These calculated values have been blurred a little, so none is exact

B on N's site next to C on N's site in h-BN [P63/mmc] was studied in approximate HSE06 (remark: B_N–C_N(-3) may not be converged), where its Eb for B_N^-2 + C_N^-1 ⇌ (B_N-C_N)^-3 (energy released on pairing) equals -1.88 eV.